Rough figures, taken from calculations and perturbed at random

1. polar orthorhombic HfO2, interstitially diffusing C, q = -2: approximate r2SCAN hopping barrier for long-range diffusion (along [0 0 1]) 1.54 eV
2. α-quartz SiO2, As on Si's site next to N on O's site: approximate HSE06 energy lowering upon pairing, As_Si(+1) + N_O(0) → As_Si–N_O(+1) 0.38 eV
3. 3C-SiC (space group F-43m), nearest-neighbour pair of Al substituting for Si and the H_i defect: approximate HSE06 (remark: Al_Si(0) may not be converged) binding energy with pair and constituents neutral 3.41 eV
4. α-Al2O3, nitrogen on the oxygen site beside calcium replacing an aluminum atom: approximate HSE06 binding energy for E_F pinned at mid-gap -1.17 eV
5. monoclinic ZrO2 (space group P21/c), substitutional Ca on the Zr sublattice paired with Cl replacing an O atom: approximate HSE06 ε(-1/-2) measured down from the conduction band edge 0.77 eV
6. HfZrO4 (space group Pc), 1NN complex of Y substituting for Zr with a single N atom replacing O, an ordered alloy: approximate HSE06 binding energy (positive if they attract) (N_O(+2) + Y_Zr(-1) → N_O–Y_Zr(+1)) 0.79 eV